Machine-learning estimates, not calculations

{"formula": "monoclinic HfO2", "case": "scandium on the hafnium site beside beryllium on the hafnium site", "xc": "surrogate HSE06", "pair binding energy (Be_Hf(-2) + Sc_Hf(-1) → Be_Hf–Sc_Hf(-3)) [eV]": -0.24}
{"formula": "bixbyite Y2O3", "case": "P on Y's site next to interstitial Cl", "xc": "ML-predicted HSE06", "binding energy (positive if they attract) (P_Y(+2) + Cl_i(0) → P_Y–Cl_i(+2)) [eV]": 0.64}
{"formula": "zircon, ZrSiO4", "case": "1NN complex of F at a site normally held by O with Mo occupying one Zr site", "xc": "ML-estimated HSE06", "binding energy associated with F_O(-1) + Mo_Zr(0) → F_O–Mo_Zr(-1) [eV]": 0.9}
{"formula": "wurtzite AlN", "case": "complex of an extra N atom between lattice sites and the H interstitial at nearest-neighbour separation", "xc": "ML-estimated HSE06", "stabilization energy of the pair in H_i(-1) + N_i(-3) → H_i–N_i(-4) [eV]": -0.71}
{"formula": "bulk 2H-WS2", "case": "Ca at a site normally held by W immediately neighbouring the Al_W substitutional defect", "xc": "surrogate HSE06", "energy released by the reaction Al_W(-1) + Ca_W(0) + h⁺ → Al_W–Ca_W(0) [eV]": 1.09}
{"formula": "monoclinic ZrO2", "case": "Mo on Zr's site next to a vacancy of Zr", "xc": "surrogate HSE06", "binding energy of the neutral pair [eV]": 3.1}
{"formula": "wurtzite GaN", "case": "C_N-Mo_Ga pair", "xc": "ML-estimated HSE06", "energy released by the reaction C_N(-1) + Mo_Ga(+1) → C_N–Mo_Ga(0) [eV]": 1.01}
{"formula": "θ-Al2O3", "case": "nearest-neighbor pair of a Fe_i interstitial and an extra, interstitial Be atom", "xc": "surrogate HSE06", "binding energy (positive if they attract) (Be_i(+2) + Fe_i(+1) → Be_i–Fe_i(+3)) [eV]": -0.96}